Predictions of a model fitted to DFT for known or invented materials (not calculations):

When La2Pd2In (P4/mbm) is calculated with ML-r²SCAN, the position of the reflectivity dip is 488 nm.
We ran ML-r²SCAN+rVV10 on In6Se3F2 (R-3m) and found that its phonon free energy at 1000 K is -526 meV atom⁻¹.